Properties predicted by machine learning for possibly hypothetical materials (not calculations)

When R-3m AgScO2(01-12) on Cmcm BaPdS2(110) is calculated with ML-r2SCAN+rVV10 with HSE06 band edges, the valence-band edge of AgScO₂ above that of BaPdS₂ is -1.28 eV.